MoY3N5 [P2_1/m]; ML-DFT-HSE06; optical permittivity ε_opt 6.60
W(110) coating on In2O3(01−12) (corundum structure); ML-r2SCAN+rVV10 with HSE06 band edges; Schottky barrier height for electrons -0.62 eV
Tl2AgBiBr6 [P21/c], (001) surface; ML-r2SCAN+rVV10; E_surf 0.26 J/m²
Mn [Im-3m], dilute Ti solute; ML-DFT-r2SCAN; impurity solution energy relative to its pure element -0.40 eV
BaSi–AlGaN2(0001) interface; ML-r2SCAN with HSE06 band edges (remark: this method failed a lab check); Schottky barrier height for electrons 0.66 eV
marcasite-type NiSb2(010)/orthorhombic Ag3PS4(010); ML-r2SCAN+rVV10 (remark: this method failed a lab check); work of separation 0.57 J/m²
Sn2MoNb [R-3m]; ML-DFT-r2SCAN; E_f 0.10 eV atom⁻¹
CuBaGe [P6_3mc]; ML-DFT-r2SCAN; electrical resistivity at 300 K 59 μΩ cm
Ni5Te2PtS2 [P1]; ML-DFT-r2SCAN; G-modulus 37.1 GPa
non-crystalline Zn0.72Y0.16Al0.12O0.47N0.45; ML-r2SCAN+rVV10 (remark: a learned potential made the glass); per-atom formation energy -1.43 eV atom⁻¹
Sr3MgGe2O8 [P-3m1], at 300 K; ML-DFT-r2SCAN; κ_L (isotopically pure) 1.78 W/(m K)
Nb-doped Ti at 900 K; ML-DFT-r2SCAN; grain-boundary segregation free energy ΔG_seg -0.25 eV
La(111) on Zr-ended SrZrO3(101) (orthorhombic perovskite structure); ML-r2SCAN+rVV10 with HSE06 band edges; Schottky barrier height for electrons 0.73 eV
tetragonal InGaP2(112) [zincblende (110)] on cubic ZrOS(110); ML-r2SCAN+rVV10 with HSE06 band edges; band offset VBM(film) − VBM(substrate) 1.68 eV
Bi15Y5Ca7 [Pmm2]; ML-r2SCAN+rVV10; Drude plasma energy ħΩ_p 3.35 eV
trigonal Se(10-10)/cubic CdSe(110); ML-r2SCAN+rVV10 (remark: this method failed a lab check); work of separation 0.23 J/m²